Au₃Pt (I4/mmm) was studied in ML-r2SCAN meta-GGA, where its average sound velocity equals 1.37 km/s.